ML estimates for possibly hypothetical materials:

ML-r2SCAN+D3 run on amorphous As47Sb23Se13S17 (remark: a learned potential made the glass) finished: formation energy = 0.01 eV per atom
ML-DFT (r2SCAN) run on Y2BSe (R-3m, rhombohedral) finished: bulk modulus B = 81 GPa
an ML model of a dielectric-dependent hybrid+SOC run on junction between KSb0.5Ta0.5O3 and Pb0.5Ba0.5TiO3, coherently strained to (001)-oriented Sr0.5Pb0.5Zr0.75Ge0.25O3 (remark: this method failed a lab check) finished: conduction band step from the first layer to the second layer = -1.01 eV
ML-DFT (r2SCAN) run on Ra2CaMoO6 (Fm-3m) finished: ε(0) = 28.1
ML-hybrid DFT (HSE06) run on BaSb2 (P21/c, monoclinic), (001) surface plane, from the bulk band edges finished: VBM depth below vacuum = 3.53 eV
ML-r2SCAN+rVV10 run on AgC8H16S4Br (I4, tetragonal) finished: average electron effective mass = 1.52 m0
an ML model of a dielectric-dependent hybrid+SOC run on junction between β-Ga2O3 and β-Ga0.75Al1.25O3, coherently strained to (010)-oriented β-In2O3 (remark: this method failed a lab check) finished: valence band step from the second layer to the first layer = 0.15 eV
ML-DFT (r2SCAN) run on PdInO2 (R-3m, rhombohedral), (0001) surface plane finished: specific surface energy = 1.62 J/m2
ML-r2SCAN+rVV10 with HSE06 band edges run on cubic VN(100) on cubic BaSe(100), lattice match 2 (remark: this method failed a lab check) finished: Schottky barrier to the conduction band = 0.92 eV
ML-DFT (r2SCAN) run on HfCo8Ir5 (Cmmm), (171) surface finished: work function Φ = 4.86 eV
ML-DFT (r2SCAN) run on AgGaW2O8 (P2/c, monoclinic), neutral missing W atom (VW), W-rich growth conditions finished: formation energy = 12.55 eV
ML-r2SCAN+rVV10 run on amorphous La84Mo16 oxide (remark: a learned potential made the glass) finished: mass density ρm = 6.18 g/cc
ML-r2SCAN with hybrid band edges run on amorphous Ta0.9Pr0.1O2.4 on Si (remark: a learned potential made the glass; this method failed a lab check; 4f levels left out) finished: conduction band step from the semiconductor to the insulator = 0.73 eV
ML-HSE06+SOC run on junction between CdSe0.9375S0.0625 and Al0.875In0.125Sb, coherently strained to (001)-oriented ZnTe (remark: this method failed a lab check) finished: conduction band step from the first layer to the second layer = 1.24 eV
ML-DFT (r2SCAN) run on SnO2 (P3221, trigonal), (0001) surface plane finished: VBM depth below vacuum = 8.62 eV
ML-r2SCAN+rVV10 run on Ba3Sb4Se9 (P21/c, monoclinic), (100) surface plane finished: specific surface energy = 0.37 J/m2
ML-DFT (r2SCAN) run on Cu3RuPt4O9 (I-4c2, tetragonal) finished: estimated energy band gap = 0.00 eV
ML-hybrid DFT (HSE06) run on LaAlO3 (R-3c), Zr on La's site (remark: further charges may be stable) finished: donor level (+/0) above Ev = 4.53 eV
ML-r2SCAN+rVV10 run on Cs3Er3HgCd2Se9 (Cmcm, orthorhombic) finished: enthalpy of formation = -1.54 eV per atom
ML-DFT (PBEsol) run on ScZr2Sb (P42/mmc, tetragonal) finished: estimated energy band gap = 0.00 eV
ML-DFT (r2SCAN) run on Al2O3/crystalline WMoC2 interface (remark: a learned potential made the glass; this method failed a lab check) finished: effective work function (EWF) = 4.19 eV
ML-r2SCAN with hybrid band edges run on Ta0.7Si0.3O1.15/GaSb heterojunction (remark: a learned potential made the glass; this method failed a lab check) finished: conduction band step from the semiconductor to the insulator = 1.62 eV
ML-r2SCAN+rVV10 run on NaCl-type NaH(100) on hexagonal close-packed Os(0001), lattice match 4 (remark: this method failed a lab check) finished: work of separation (WoS) = 1.59 J/m2
ML-DFT (r2SCAN) run on Al2O3/Re3Si interface (remark: a learned potential made the glass) finished: work of separation with slabs frozen at the interface geometry = 1.38 J/m2
ML-hybrid DFT (HSE06) run on amorphous Ga7Ge35Te29Se29 (remark: a learned potential made the glass) finished: estimated gap without tail states = 1.56 eV
ML-DFT (r2SCAN) run on Cs(HF)(H2PO4) (Pna21, orthorhombic) finished: optical dielectric constant = 2.20
ML-DFT (r2SCAN) run on CdTi3S6 (R-3, rhombohedral) finished: enthalpy of formation = -1.37 eV per atom
ML-r2SCAN with HSE06 band edges run on MgRh/GaN(10-10) interface (remark: this method failed a lab check) finished: Schottky barrier to the conduction band = 1.44 eV
ML-r2SCAN+rVV10 with HSE06 band edges run on W(110)/LiTaO3(11−20) interface finished: Schottky barrier to the conduction band = 1.25 eV
ML-DFT (r2SCAN) run on Mo5Ti3 (Cmmm, orthorhombic), neutral missing Mo atom (VMo), Mo-rich growth conditions finished: formation energy = 2.71 eV
ML-HSE06+SOC run on junction between Ga0.1875Al0.8125As and Al0.375Ga0.625As0.9375Sb0.0625, coherently strained to (001)-oriented GaAs (remark: this method failed a lab check) finished: valence band step from the second layer to the first layer = -0.40 eV
ML-DFT (r2SCAN) run on Sr2CdIrO5 (P63mc, hexagonal), (11-21) surface plane finished: specific surface energy = 1.04 J/m2